Estimates for ideal, clean interfaces

- rhombohedral PdCoO<sub>2</sub> (01-12) with a fluorite-type PrH<sub>2</sub> (110) overlayer: ML-r²SCAN+rVV10 ideal work of separation (W<sub>sep</sub>) 2.3 J m-2
- C15 LuIr<sub>2</sub> (111) with an orthorhombic Ti<sub>6</sub>Ge<sub>5</sub> (110) overlayer: ML-r²SCAN+rVV10 ideal work of separation (W<sub>sep</sub>) 4.43 J m-2
- trigonal HfSe<sub>2</sub> (0001) with a trigonal BaMg<sub>2</sub>Bi<sub>2</sub> (0001) overlayer: ML-r²SCAN+rVV10 ideal work of separation (W<sub>sep</sub>) 0.38 J m-2
- rhombohedral Y<sub>6</sub>WO<sub>12</sub> (01-12) with a cubic NaF (100) overlayer: ML-r²SCAN+rVV10 ideal work of separation (W<sub>sep</sub>) 0.78 J m-2
- Fm-3m Co2FeSi(111) on P-3m1 TiS2(0001): ML-r²SCAN+rVV10 (remark: this method failed a lab check: work of separation) ideal work of separation (W<sub>sep</sub>) 2.84 J m-2
- monoclinic Ni<sub>3</sub>Sn<sub>4</sub> (20-1) with an orthorhombic HfTe<sub>5</sub> (010) overlayer: ML-r²SCAN+rVV10 ideal work of separation (W<sub>sep</sub>) 0.79 J m-2
- trigonal CaMg<sub>2</sub>As<sub>2</sub> (0001) with a hexagonal perovskite Ba<sub>5</sub>Ta<sub>4</sub>O<sub>15</sub> (0001) overlayer: ML-r²SCAN+rVV10 ideal work of separation (W<sub>sep</sub>) 0.75 J m-2
- monoclinic Ba<sub>3</sub>As<sub>14</sub> (010) with a tetragonal AlInP<sub>2</sub> (112) [zincblende (110)] overlayer: ML-r²SCAN+rVV10 ideal work of separation (W<sub>sep</sub>) 0.64 J m-2
- hexagonal Nb<sub>4</sub>AlC<sub>3</sub> (0001) with a hexagonal PdTe (0001) overlayer: ML-r²SCAN+rVV10 ideal work of separation (W<sub>sep</sub>) 3.38 J m-2
- R-3c Zr3O(0001) on I4/mcm Mo5Ge3(101): ML-r²SCAN+rVV10 ideal work of separation (W<sub>sep</sub>) 4.23 J m-2
- orthorhombic BaCl<sub>2</sub> (100) with a rhombohedral Pt<sub>2</sub>Te<sub>3</sub> (0001) overlayer: ML-r²SCAN+rVV10 (remark: this method failed a lab check: work of separation) ideal work of separation (W<sub>sep</sub>) 0.21 J m-2
- hexagonal ZnO (10-10) with an orthorhombic Sr<sub>2</sub>Sn (101) overlayer: ML-r²SCAN+rVV10 ideal work of separation (W<sub>sep</sub>) 1.92 J m-2
- L21 Co<sub>2</sub>MnAl (110) with a tetragonal NbP (001) overlayer: ML-r²SCAN+rVV10 ideal work of separation (W<sub>sep</sub>) 4.2 J m-2
- P63/mmc Ru(10-11) on Pm-3m YbHg(111): ML-r²SCAN+rVV10 ideal work of separation (W<sub>sep</sub>) 2.86 J m-2
- cubic FeNi<sub>3</sub> (100) with a bcc Na (100) overlayer: ML-r²SCAN+rVV10 ideal work of separation (W<sub>sep</sub>) 1.48 J m-2
- cubic LaNi<sub>2</sub> (100) with a cubic ZrB<sub>12</sub> (100) overlayer: ML-r²SCAN+rVV10 ideal work of separation (W<sub>sep</sub>) 3.95 J m-2
- orthorhombic BiInO<sub>3</sub> (110) with a hexagonal Be (10-10) overlayer: ML-r²SCAN+rVV10 (remark: this method failed a lab check: work of separation) ideal work of separation (W<sub>sep</sub>) 1.94 J m-2
- P63/mmc Lu(10-11) on P63mc InN(0001)A: ML-r²SCAN+rVV10 (remark: this method failed a lab check: work of separation) ideal work of separation (W<sub>sep</sub>) 4.02 J m-2
- Im-3m Nb(110) on P-4m2 AlInP2(100) [zincblende (110)]: ML-r²SCAN+rVV10 (remark: this method failed a lab check: work of separation) ideal work of separation (W<sub>sep</sub>) 2.62 J m-2
- cubic Ir (111) with a cubic YP (100) overlayer: ML-r²SCAN+rVV10 ideal work of separation (W<sub>sep</sub>) 2.96 J m-2
- Fm-3m PtSn2(111) on P63/mmc PtSn(10-11): ML-r²SCAN+rVV10 ideal work of separation (W<sub>sep</sub>) 1.98 J m-2
- monoclinic Bi<sub>2</sub>Se<sub>3</sub>O<sub>10</sub> (100) with a cubic PbS (111) overlayer: ML-r²SCAN+rVV10 ideal work of separation (W<sub>sep</sub>) 0.29 J m-2
- Fdd2 Au2O3(010) on Cc Ga2Se3(010): ML-r²SCAN+rVV10 ideal work of separation (W<sub>sep</sub>) 2.13 J m-2
- P-3m1 Mg3Sb2(10-11) on I222 Ag2BaSnSe4(010): ML-r²SCAN+rVV10 ideal work of separation (W<sub>sep</sub>) 0.43 J m-2
- Al (111)/MoC (10−10) interface: ML-r²SCAN+rVV10 (remark: this method has passed no lab check, and failed one on pairs that react) separation work 3.37 J m-2
- cubic C (100) with a cubic Cu<sub>3</sub>TaSe<sub>4</sub> (100) overlayer: ML-r²SCAN+rVV10 ideal work of separation (W<sub>sep</sub>) 1.25 J m-2
- orthorhombic PdSe<sub>2</sub> (001) with a bcc Nb (100) overlayer: ML-r²SCAN+rVV10 (remark: this method failed a lab check: work of separation) ideal work of separation (W<sub>sep</sub>) 3.53 J m-2
- monoclinic ScTaO<sub>4</sub> (11-1) with a hexagonal Pt<sub>2</sub>Ge (10-11) overlayer: ML-r²SCAN+rVV10 (remark: this method failed a lab check: work of separation) ideal work of separation (W<sub>sep</sub>) 1.12 J m-2
- antifluorite K<sub>2</sub>S (111) with a hexagonal Cd (10-11) overlayer: ML-r²SCAN+rVV10 (remark: this method failed a lab check: work of separation) ideal work of separation (W<sub>sep</sub>) 0.46 J m-2
- F-43m AlSb(110) on Cmcm SnSe(010): ML-r²SCAN+rVV10 ideal work of separation (W<sub>sep</sub>) 0.43 J m-2
- I-4 Ti3Ge(110) on Pm-3m TmAu(100): ML-r²SCAN+rVV10 ideal work of separation (W<sub>sep</sub>) 2.99 J m-2
- body-centered tetragonal In (101) with a hexagonal MnBi (10-10) overlayer: ML-r²SCAN+rVV10 ideal work of separation (W<sub>sep</sub>) 0.96 J m-2